Q: What does ML-r2SCAN meta-GGA give for ordered Rb<sub>0.25</sub>K<sub>0.75</sub>Hg (P4/mmm, no. 123)?
A: The predicted energy gap is 0.00 eV.